Machine-learning estimates, not calculations

rhombohedral LaAlO<sub>3</sub>, silicon substitutional on aluminum adjacent to a calcium substitutional on aluminum (Si<sub>Al</sub>–Ca<sub>Al</sub>) by ML-predicted DFT-HSE06 (remark: shallow levels aren't counted) => (1+/0) defect level above the top of the valence band 0.51 eV
cubic In<sub>2</sub>O<sub>3</sub>, cadmium substitutional on indium adjacent to a barium substitutional on indium (Cd<sub>In</sub>–Ba<sub>In</sub>) by estimated DFT-HSE06 (remark: shallow levels aren't counted) => acceptor ionization energy (0/1−) 1.04 eV
orthorhombic HfO<sub>2</sub> in Pca2<sub>1</sub>, lanthanum substitutional on hafnium adjacent to a calcium substitutional on hafnium (La<sub>Hf</sub>–Ca<sub>Hf</sub>) by ML-estimated DFT-HSE06 (remark: shallow levels aren't counted) => acceptor ionization energy (0/1−) 0.92 eV
molybdenite (MoS<sub>2</sub>) in P6<sub>3</sub>/mmc, vanadium at an interstitial site adjacent to manganese at an interstitial site by ML-estimated DFT-HSE06 (remark: shallow levels aren't counted) => (4+/3+) defect level above the top of the valence band 0.05 eV
4H-SiC, copper at an interstitial site adjacent to a scandium substitutional on carbon (Cu<sub>i</sub>–Sc<sub>C</sub>) by surrogate DFT-HSE06 (remark: shallow levels aren't counted) => (3+/2+) defect level above the top of the valence band 0.09 eV
monoclinic ZrO2 in P21/c, Ba on Zr's site next to interstitial Cr by estimated DFT-HSE06 (remark: shallow levels aren't counted) => (1+/0) defect level above the top of the valence band 2.41 eV
GaAs, carbon at an interstitial site adjacent to a boron substitutional on gallium (C<sub>i</sub>–B<sub>Ga</sub>) by ML-predicted DFT-HSE06 (remark: shallow levels aren't counted) => (1+/0) defect level above the top of the valence band 0.28 eV
theta-Al<sub>2</sub>O<sub>3</sub>, sulfur substitutional on oxygen adjacent to a nitrogen substitutional on oxygen (S<sub>O</sub>–N<sub>O</sub>) by estimated DFT-HSE06 (remark: shallow levels aren't counted) => (3+/2+) defect level above the top of the valence band 0.86 eV
HfZrO4 in Pc, La on Hf's site next to Sr on Zr's site, an ordered alloy by ML-DFT-HSE06 (remark: shallow levels aren't counted) => (1−/3−) defect level above the top of the valence band 1.44 eV
GaN, fluorine at an interstitial site adjacent to a zirconium substitutional on gallium (F<sub>i</sub>–Zr<sub>Ga</sub>) by ML-estimated DFT-HSE06 (remark: shallow levels aren't counted) => (1+/0) defect level above the top of the valence band 0.24 eV
beta-Si3N4 in P63/m, Br on N's site next to interstitial H by estimated DFT-HSE06 (remark: shallow levels aren't counted) => (1−/3−) defect level above the top of the valence band 5.76 eV
quartz-type GeO<sub>2</sub>, chromium at an interstitial site adjacent to a carbon substitutional on oxygen (Cr<sub>i</sub>–C<sub>O</sub>) by ML-predicted DFT-HSE06 (remark: shallow levels aren't counted) => acceptor ionization energy (0/1−) 5.06 eV
bixbyite Y<sub>2</sub>O<sub>3</sub>, tantalum substitutional on yttrium adjacent to a gallium substitutional on yttrium (Ta<sub>Y</sub>–Ga<sub>Y</sub>) by surrogate DFT-HSE06 (remark: shallow levels aren't counted) => (1+/0) defect level above the top of the valence band 4.48 eV
2H-WSe2 in P63/mmc, As on Se's site next to a vacancy of Se by ML-DFT-HSE06 (remark: shallow levels aren't counted) => (1−/2−) defect level above the top of the valence band 1.34 eV
BN in F-43m, P on N's site next to Zn on B's site by ML-DFT-HSE06 (remark: shallow levels aren't counted) => (3+/1+) defect level above the top of the valence band 0.6 eV
diamond cubic Si in Fd-3m, Ag on Si's site next to C on Si's site by ML-estimated DFT-HSE06 (remark: shallow levels aren't counted) => (1+/0) defect level above the top of the valence band 0.11 eV
beta-Ga2O3 in C2/m, As on Ga's site next to Mo on Ga's site by ML-estimated DFT-HSE06 (remark: shallow levels aren't counted) => (2+/1+) defect level above the top of the valence band 2.58 eV
wurtzite BeO, fluorine at an interstitial site adjacent to cobalt at an interstitial site (F<sub>i</sub>–Co<sub>i</sub>) by ML-DFT-HSE06 (remark: shallow levels aren't counted) => (2−/4−) defect level above the top of the valence band 9.19 eV
rutile SnO<sub>2</sub> in P4<sub>2</sub>/mnm, germanium substitutional on tin adjacent to a copper substitutional on tin (Ge<sub>Sn</sub>–Cu<sub>Sn</sub>) by ML-estimated DFT-HSE06 (remark: shallow levels aren't counted) => (2−/3−) defect level above the top of the valence band 2.3 eV
zinc-blende Si<sub>0.5</sub>Ge<sub>0.5</sub>, nickel at an interstitial site adjacent to a boron substitutional on silicon (Ni<sub>i</sub>–B<sub>Si</sub>), ordered alloy structure by estimated DFT-HSE06 (remark: shallow levels aren't counted) => (1+/0) defect level above the top of the valence band 0.03 eV
low quartz (SiO<sub>2</sub>), potassium at an interstitial site adjacent to a missing oxygen atom (K<sub>i</sub>–v<sub>O</sub>) by surrogate DFT-HSE06 (remark: shallow levels aren't counted) => (1+/0) defect level above the top of the valence band 6.05 eV
MgO, zinc substitutional on magnesium adjacent to an aluminum substitutional on magnesium (Zn<sub>Mg</sub>–Al<sub>Mg</sub>) by ML-predicted DFT-HSE06 (remark: shallow levels aren't counted) => acceptor ionization energy (0/1−) 6.43 eV
anatase TiO2 in I41/amd, Be on Ti's site next to interstitial Na by ML-DFT-HSE06 (remark: shallow levels aren't counted) => (1+/1−) defect level above the top of the valence band 1.11 eV
cubic C in Fd-3m, nickel at an interstitial site adjacent to chlorine at an interstitial site (Ni<sub>i</sub>–Cl<sub>i</sub>) by ML-predicted DFT-HSE06 (remark: shallow levels aren't counted) => acceptor ionization energy (0/1−) 4.41 eV
Ge, cobalt at an interstitial site adjacent to a substitutional bismuth impurity (Co<sub>i</sub>–Bi<sub>Ge</sub>) by ML-DFT-HSE06 (remark: shallow levels aren't counted) => (2+/0) defect level above the top of the valence band 0.63 eV
orthorhombic Si<sub>2</sub>N<sub>2</sub>O in Cmc2<sub>1</sub>, nickel at an interstitial site adjacent to an iron substitutional on silicon (Ni<sub>i</sub>–Fe<sub>Si</sub>) by surrogate DFT-HSE06 (remark: shallow levels aren't counted) => (1+/0) defect level above the top of the valence band 0.91 eV
zircon (ZrSiO<sub>4</sub>), cobalt at an interstitial site adjacent to a beryllium substitutional on zirconium (Co<sub>i</sub>–Be<sub>Zr</sub>) by surrogate DFT-HSE06 (remark: shallow levels aren't counted) => acceptor ionization energy (0/1−) 4.08 eV
antiferrodistortive SrTiO<sub>3</sub>, nickel at an interstitial site adjacent to a carbon substitutional on oxygen (Ni<sub>i</sub>–C<sub>O</sub>) by ML-estimated DFT-HSE06 (remark: shallow levels aren't counted) => (5+/1+) defect level above the top of the valence band 2.5 eV
ZnO, cobalt at an interstitial site adjacent to a germanium substitutional on zinc (Co<sub>i</sub>–Ge<sub>Zn</sub>) by estimated DFT-HSE06 (remark: shallow levels aren't counted) => (3+/1+) defect level above the top of the valence band 1.74 eV